{"compound": "CaO(100)/ZnSe(100)", "method": "ML-r2SCAN+rVV10 with HSE06 band edges", "valence band step from ZnSe to CaO [eV]": -1.49}
{"compound": "ZnSe(110)/tetragonal GeO2(101)", "method": "ML-r2SCAN+rVV10 with HSE06 band edges", "valence band step from GeO2 to ZnSe [eV]": 2.29}